Compound	Symmetry	Case	Theory	γ_surf [J m-2]
V4Mn5Zn	P4/mmm	(110) surface	ML-PBEsol	3.0
Tb4Sc6RhS16	I4/mmm	(101) surface	ML-r2SCAN+D4	0.8